Machine-learning estimates, not calculations

ML-predicted r²SCAN+rVV10 gives Pm-3m YAg(100) on Pnnm Ti2Se(100) a work of separation W_sep of 2.78 J/m2.
ML-predicted r²SCAN+rVV10 predicts that Ba3W2O9(11-20) with a Ti3Al(10-10) overlayer (remark: this method failed a lab check: work of separation) has a work of separation W_sep of 1.73 J/m2.
ML-predicted r²SCAN+rVV10 predicts that P-3m1 Sb2Te(0001) on Pm-3m Pd3Sn(111) has a work of separation W_sep of 1.29 J/m2.
ML-predicted r²SCAN+rVV10 predicts that InF3(10-11) with a K3OI(100) overlayer has a work of separation W_sep of 1.87 J/m2.
ML-predicted r²SCAN+rVV10 gives LaFeO3(100) with a ZrC(100) overlayer (remark: this method failed a lab check: work of separation) a work of separation W_sep of 1.27 J/m2.
ML-predicted r²SCAN+rVV10 gives F-43m NiMnSb(110) on Pm-3m PaIr3(111) a work of separation W_sep of 3.31 J/m2.
ML-predicted r²SCAN+rVV10 gives Pt(100) with a Co2MnSi(110) overlayer a work of separation W_sep of 4.71 J/m2.
ML-predicted r²SCAN+rVV10 predicts that Cs2PtCl6(111) with a CaCd2P2(0001) overlayer has a work of separation W_sep of 0.56 J/m2.
ML-predicted r²SCAN+rVV10 predicts that Ag2BaSnS4(100) with a TiRu(110) overlayer (remark: this method failed a lab check: work of separation) has a work of separation W_sep of 2.29 J/m2.
ML-predicted r²SCAN+rVV10 predicts that P-3m1 HfS2(0001) on F-43m ZnTe(100) has a work of separation W_sep of 0.28 J/m2.
ML-predicted r²SCAN+rVV10 predicts that GeAsSe(001) with a cubic GaN(100) overlayer has a work of separation W_sep of 0.56 J/m2.
ML-predicted r²SCAN+rVV10 predicts that P63/mmc Mg(0001) on R-3m RbDyO2(10-11) (remark: this method failed a lab check: work of separation) has a work of separation W_sep of 0.31 J/m2.
ML-predicted r²SCAN+rVV10 gives Ge(100) with a SrNbO3(010) overlayer (remark: this method failed a lab check: work of separation) a work of separation W_sep of 1.81 J/m2.
ML-predicted r²SCAN+rVV10 gives P21/m MoTe2(001) on P42/mnm TiO2(100) (remark: this method failed a lab check: work of separation) a work of separation W_sep of 0.25 J/m2.
ML-predicted r²SCAN+rVV10 gives InF3(01-12) with a Be(0001) overlayer (remark: this method failed a lab check: work of separation) a work of separation W_sep of 0.68 J/m2.
ML-predicted r²SCAN+rVV10 predicts that Fm-3m Au(110) on Pm-3m BaZrO3(110) (remark: this method failed a lab check: work of separation) has a work of separation W_sep of 1.07 J/m2.